Surrogate-model predictions

crystal	method	interface separation energy [J m-2]
Pm-3n Cr3Si(100) on Fm-3m LaTe(100)	ML-r²SCAN+rVV10	2.5
ZrSi(001) on top of Pd₂Si(11-21)	ML-r²SCAN+rVV10	3